Predictions of a model fitted to DFT for known or invented materials (not calculations):

Ba₅Ti₃Mn₈Se₉O₅₀ [P1̄] / ML-r2SCAN+U and HSE06 / static k value 11.4
YFeB₅C₂N₃ [Fmm2] / ML-r2SCAN / plasma frequency 1.94 eV